Ba8Ho4Ta3VO24 (P21/c) (at 300 K) was studied in ML-r2SCAN, where its lattice thermal conductivity κl in the absence of isotopic disorder equals 1.60 W m⁻¹ K⁻¹.

the TiS2–monolayer SnSe2 interface was studied in ML-r2SCAN+rVV10 with HSE06 band edges (remark: this method failed a lab check), where its n-type Schottky barrier height equals 0.75 eV.

Within ML-r2SCAN, ordered Ga0.5Al0.5As0.5P0.5 (R3m, rhombohedral) is found to have a valence-band hole effective mass of 0.45 m0.

LaS6Sb2Sc (P1, triclinic) was studied in ML-DD-r2SCANH with spin-orbit coupling, where its estimated bandgap equals 2.11 eV.